Surrogate-model predictions

crystal  theory  remark  result
orthorhombic RbO (011)/orthorhombic CaNb2O4 (010) stack  ML-predicted r²SCAN+rVV10  -  interface separation energy 1.25 J/m²
monoclinic MoO2 (10-1)/orthorhombic RuAs2 (010) stack  ML-predicted r²SCAN+rVV10  this method failed a lab check: work of separation  interface separation energy 0.93 J/m²
fcc Cu (100)/orthorhombic AuSn4 (110) stack  ML-predicted r²SCAN+rVV10  -  interface separation energy 2.22 J/m²
orthorhombic Sr2Ta2O7 (010)/tetragonal K2HgO2 (001) stack  ML-predicted r²SCAN+rVV10  -  interface separation energy 0.65 J/m²
Fd-3m C(110) on Cmc21 Rb2S3(100)  ML-predicted r²SCAN+rVV10  -  interface separation energy 1.3 J/m²
cubic SrTl (100)/orthorhombic Bi2GeO5 (110) stack  ML-predicted r²SCAN+rVV10  this method failed a lab check: work of separation  interface separation energy 2.1 J/m²
body-centered tetragonal In (101)/hexagonal NbAu2 (10-11) stack  ML-predicted r²SCAN+rVV10  -  interface separation energy 2.2 J/m²
hexagonal NiSb (10-11)/orthorhombic ScGe2 (021) stack  ML-predicted r²SCAN+rVV10  -  interface separation energy 2.24 J/m²
Ir (001) on top of LaAlO3 (10−10) (rhombohedral perovskite type)  ML-predicted r²SCAN+rVV10  this method failed a lab check: a work of adhesion's change between two substrates  work of interfacial separation per unit area 1.42 J/m²
Pbam Bi2Al4O9(010) on P42/mnm ZnF2(100)  ML-predicted r²SCAN+rVV10  -  interface separation energy 0.51 J/m²
trigonal Si3N4 (10-10)/orthorhombic CaTiO3 (100) stack  ML-predicted r²SCAN+rVV10  -  interface separation energy 2.67 J/m²
cubic BaSnO3 (100)/δ-ZnCl2 (100) stack  ML-predicted r²SCAN+rVV10  -  interface separation energy 0.96 J/m²